Approximate values: calculated results with some random noise added.

For the electron barrier height shift of substitutional P on Si site 5 (1 Ti and 4 Si neighbours) in plane 1 of the a-Ti$_{0.50}$Si$_{0.50}$/Si contact (wide sample 6), approximate r2SCAN (VASP, unrelaxed, cutoff ev: 450, datasets: semicore) yields -0.2 eV.
Modelling the sulfur impurity occupying silicon site 1 in plane 2, surrounded by 4 Si, at an amorphous Ti$_{0.50}$Si$_{0.50}$ contact on silicon (sample 14) with approximate r2SCAN (Ansatz, unrelaxed, k points: 4), one finds that the electron barrier height shift is about -0.3 eV.
The approximate r2SCAN (VASP, relaxed, force limit: 0.01) functional places the electron barrier height shift for the Si$_{0.5}$Ge$_{0.5}$/amorphous Ti$_{0.50}$(Si,Ge)0.50 interface (sample 4) with P in place of Si at site 1 of layer 2 (neighboring atoms: 3 Ge and 1 Si) at about -0.3 eV.
The table lists the approximate r2SCAN (VASP, relaxed, k points: 4) electron barrier height shift for Se for Si in plane 2 (site 2, with 2 Ti and 3 Si as neighbours) at a contact of amorphous Ti0.50Si0.50 on Si, sample 14 as about 0.1 eV.
In the case of the antimony impurity occupying silicon site 1 in plane 3, surrounded by 4 Si, at an amorphous Ti$_{0.50}$Si$_{0.50}$ contact on silicon (sample 7), the electron barrier height shift from approximate HSE06 + spin-orbit coupling is -0.36 eV.
For the electron barrier height shift of In for Si in plane 4 (site 4, with 4 Si as neighbours) at a contact of amorphous Ti0.50Si0.50 on Si, sample 3, approximate r2SCAN (VASP, relaxed, k points: 4, spin orbit: False) yields 0.61 eV.
For reference, the approximate r2SCAN (VASP, unrelaxed) electron barrier height shift for wide sample 3 of the Si$_{0.5}$Ge$_{0.5}$/amorphous Ti$_{0.50}$(Si,Ge)0.50 interface with S in place of Si at site 3 of layer 5 (surrounded by 1 Ge and 3 Si) is -0.54 eV.
[approximate HSE06 + spin-orbit coupling] The electron barrier height shift for the tin impurity occupying silicon site 3 in plane 3, surrounded by 4 Si, at an amorphous Ni$_{0.50}$Si$_{0.50}$ contact on silicon (sample 2) is -0.04 eV.
If you need the electron barrier height shift for Sb substituting for Si in atomic layer 2 of the interface between amorphous Ti$_{0.50}$Si$_{0.50}$ and Si (site 2, coordinated by 1 Ti and 4 Si, sample 7), approximate HSE06 (VASP, unrelaxed, k points: 2, spin orbit: False) gives about -0.4 eV.
The table lists the approximate r2SCAN (VASP, relaxed) electron barrier height shift for wide sample 4 of the Si/amorphous Ti$_{0.50}$Si$_{0.50}$ junction with Si replaced by B at site 1 of the film (coordination shell of 2 Ti and 4 Si) as -0.01 eV.
With exchange and correlation described by approximate r2SCAN (VASP, relaxed, k points: 4), the electron barrier height shift for As for Si in plane 4 (site 4, with 4 Si as neighbours) at a contact of amorphous Ti0.50Si0.50 on Si, sample 14 is about -0.4 eV.
